- germanium (100) contacted by Ag3In: ML-r2SCAN with HSE06 band edges (remark: this method failed a lab check) barrier height ΦBn 0.66 eV
- silicon (111) contacted by pentatungsten trisilicide, with Y segregation: ML-r2SCAN with HSE06 band edges (remark: this method failed a lab check) barrier height ΦBn 0.29 eV
- aluminum nitride (000-1) contacted by MoIr3: ML-r2SCAN with HSE06 band edges (remark: this method failed a lab check) barrier height ΦBn 2.62 eV
- H-terminated diamond (100) contacted by strontium monosilicide: ML-r2SCAN with HSE06 band edges (remark: this method failed a lab check) barrier height ΦBn 2.90 eV
- zinc oxide (0001) contacted by Ti3Sb: ML-r2SCAN with HSE06 band edges (remark: this method failed a lab check) barrier height ΦBn -0.68 eV
- diamond (110) contacted by LaGa2: ML-r2SCAN with HSE06 band edges (remark: this method failed a lab check) barrier height ΦBn 4.08 eV
- ScP on diamond(110): ML-r2SCAN with HSE06 band edges (remark: this method failed a lab check) barrier height ΦBn 4.18 eV
- PdGa on O-terminated diamond(111): ML-r2SCAN with HSE06 band edges (remark: this method failed a lab check) barrier height ΦBn 4.29 eV
- TaCr2 on Si(001): ML-r2SCAN with HSE06 band edges (remark: this method failed a lab check) barrier height ΦBn 0.48 eV
- Hf2Ga3 on AlN(0001): ML-r2SCAN with HSE06 band edges (remark: this method failed a lab check) barrier height ΦBn 2.44 eV
- CuGa2 on β-Ga2O3(-201): ML-r2SCAN with HSE06 band edges (remark: this method failed a lab check) barrier height ΦBn 0.40 eV
- cadmium telluride (001) contacted by VPt3: ML-r2SCAN with HSE06 band edges (remark: this method failed a lab check) barrier height ΦBn 0.56 eV